Estimated by a model fitted to DFT

Sc(0001) coating on 4H-type SiC(11−20) by ML-predicted r²SCAN+rVV10 (remark: this method failed its lab check) => interface separation energy 4.2 J m-2
monoclinic MoO2(010) covered by cubic SrTl(111) by ML-predicted r²SCAN+rVV10 => work of separation per unit area 1.9 J m-2
I4/m Ga2Te5(121) on F-43m InAs(100) by ML-predicted r²SCAN+rVV10 => work of separation per unit area 0.7 J m-2
tetragonal ZrO2(001) covered by cubic LuRh2(100) by ML-predicted r²SCAN+rVV10 (remark: this method failed a lab check: work of separation) => work of separation per unit area 2.2 J m-2
tetragonal PdHg(101) covered by cubic HfN(100) by ML-predicted r²SCAN+rVV10 => work of separation per unit area 2.3 J m-2
A15 Nb3Te(110) covered by β-W(100) by ML-predicted r²SCAN+rVV10 => work of separation per unit area 5.7 J m-2
cubic Rb2O(111) covered by cubic MgAl2O4(100) by ML-predicted r²SCAN+rVV10 => work of separation per unit area 0.9 J m-2
Fm-3m TaC(100) on I-4 Cu2ZnSnSe4(100) by ML-predicted r²SCAN+rVV10 (remark: this method failed a lab check: work of separation) => work of separation per unit area 0.9 J m-2
I4/mmm Ba3In2O6(001) on P42/mnm GeO2(100) by ML-predicted r²SCAN+rVV10 => work of separation per unit area 0.4 J m-2
cubic ScSb(100) covered by orthorhombic VB(010) by ML-predicted r²SCAN+rVV10 => work of separation per unit area 3.6 J m-2
Pm-3m TaIr3(100) on Pm-3m Na3OCl(100) by ML-predicted r²SCAN+rVV10 (remark: this method failed a lab check: work of separation) => work of separation per unit area 2.3 J m-2
cubic Nb3Sn(110) covered by L12 VIr3(110) by ML-predicted r²SCAN+rVV10 => work of separation per unit area 5.9 J m-2
wurtz-stannite Cu2ZnSiS4(010) covered by monoclinic TaSb2(10-1) by ML-predicted r²SCAN+rVV10 (remark: this method failed a lab check: work of separation) => work of separation per unit area 0.4 J m-2
P6/mmm YGa2(0001) on P-62m Pd2Si(0001) by ML-predicted r²SCAN+rVV10 => work of separation per unit area 2.9 J m-2
wurtzite-derived Zn2PN3(100) covered by bcc Li(110) by ML-predicted r²SCAN+rVV10 (remark: this method failed a lab check: work of separation) => work of separation per unit area 1.6 J m-2
orthorhombic ZrGe2(021) covered by rhombohedral Ni3Se2(01-12) by ML-predicted r²SCAN+rVV10 => work of separation per unit area 1.8 J m-2
Pm-3m YMg(111) on P-3m1 MgI2(0001) by ML-predicted r²SCAN+rVV10 (remark: this method failed a lab check: work of separation) => work of separation per unit area 0.4 J m-2
D03 LaMg3(100) covered by orthorhombic PtGe(001) by ML-predicted r²SCAN+rVV10 => work of separation per unit area 2.7 J m-2
rhombohedral KLaS2(0001) covered by monoclinic Ir4Si5(001) by ML-predicted r²SCAN+rVV10 (remark: this method failed a lab check: work of separation) => work of separation per unit area 0.4 J m-2
trigonal ZrTe2(0001) covered by hexagonal NbSe2(0001) by ML-predicted r²SCAN+rVV10 => work of separation per unit area 0.3 J m-2
body-centered tetragonal In(110) covered by CsCl-type SmRh(110) by ML-predicted r²SCAN+rVV10 => work of separation per unit area 2 J m-2
bcc W(100) covered by hexagonal AuSn(0001) by ML-predicted r²SCAN+rVV10 => work of separation per unit area 3.6 J m-2
β-WP2(010) covered by hexagonal NbSi2(0001) by ML-predicted r²SCAN+rVV10 => work of separation per unit area 2.1 J m-2
orthorhombic KCuO2(110) covered by orthorhombic BaCO3(001) by ML-predicted r²SCAN+rVV10 => work of separation per unit area 0.9 J m-2